A machine-learned model estimated all of the following values to approximate the stated functional; they are not calculations or measurements. Some random noise has been added.

When an interstitial Nb atom in the interfacial region of TiAl2 (relaxed from COD 1528043)/Si(001) (remark: an idealized interface) is treated with surrogate r2SCAN, the segregation energy (minimum dopant energy over interface sites minus its energy within the semiconductor) is -1.9 eV.
Note on Ni(111)/Ti-ended Ti3AlC2(0001) (312 MAX structure) with S at 13.8 atoms per nm² between film and substrate (remark: this method has passed no lab check, and failed one on pairs that react): work of separation (relaxed, with the impurity staying on whichever surface gives the lower energy) with surrogate r2SCAN+rVV10 is 3.0 J/m².
Next is the Mn_Al substitutional defect paired with one Ru atom in place of a host Al atom at nearest-neighbour distance in AlN, where surrogate HSE06 puts the binding energy (cost of moving the two defects far apart, all species neutral) at 1.2 eV.
For a system consisting of SrTiO3 with the Pt_Sr substitutional defect sitting right next to an extra Cu atom between lattice sites, the surrogate HSE06 pairing energy (isolated neutral defects minus neutral pair, positive if bound) is 2.87 eV.
Property: relaxed work of separation; system: an interface holding an amount of S equivalent to 0.57 ML between Au(111) and O-ended PtCoO2(0001) (delafossite structure) (remark: not checked against measurements); surrogate r2SCAN value: about 0.6 J/m2.
What does surrogate r2SCAN give for the best-site segregation energy (interface minus semiconductor interior) of interstitial Cr at the Zn/Ge(001) interface (remark: an idealized interface)? -1.9 eV.
Question: For Ta at a site normally held by Ge in the first coordination shell of Bi on the Ge sublattice in rutile GeO2, what is the pair dissociation energy (energy needed to split the neutral pair into isolated neutral defects) in surrogate HSE06? Answer: 0.2 eV.
What does surrogate r2SCAN give for the interface segregation energy of an extra Mo atom between lattice sites at the boundary between SiGe(001) and a film of amorphous Hf0.7Al0.3O1.59N0.18 (remark: an idealized interface; a learned potential made the glass)? 0.6 eV.
In the surrogate r2SCAN+rVV10 description of In(101) in contact with Al-ended 211 MAX-type Ti2AlN(0001) across an interface containing B at a coverage of 1/4 ML (remark: this method has passed no lab check, and failed one on pairs that react), the relaxed separation work is 1.4 J/m2.
Applied to a single Zn atom replacing Si at the YRh2 (relaxed from COD 1537870)/Si(001) interface (remark: an idealized interface), surrogate r2SCAN gives the dopant segregation energy (positive if the dopant prefers the semiconductor interior to every interface site) as about -1.74 eV.
With surrogate HSE06, the defect-pair binding energy for the first-neighbour pair formed by the Cd_Si substitutional defect and a single Na atom replacing Si in α-quartz SiO2 (remark: all defects neutral) is about 4.2 eV.
Evaluating the minimum segregation energy (interface minus semiconductor interior, at the most favourable site) for the RhSi/Ge(001) heterointerface hosting an extra Cr atom between lattice sites (remark: an idealized interface) with surrogate r2SCAN gives -2.1 eV.
For a system consisting of Pt(001) on Re-ended rhenium diboride-type ReB2(0001) with 1.1e15 atoms/cm² of S between them (remark: not checked against measurements), the surrogate r2SCAN impurity-modified work of separation is 0.6 J/m².
The surrogate r2SCAN+rVV10 value of the interfacial work of separation for Al(111) on tetragonal zirconia-type HfO2(101) with O impurities at 1.1e15 cm⁻² where the two meet (remark: this method failed a lab check: a work of adhesion's change between two substrates) is 2.0 J/m2.
With exchange and correlation described by surrogate r2SCAN, the best-site segregation energy for an interface between LaPt2 (relaxed from COD 1523578) and Ge(111) containing the Li interstitial (remark: an idealized interface) is -0.7 eV.
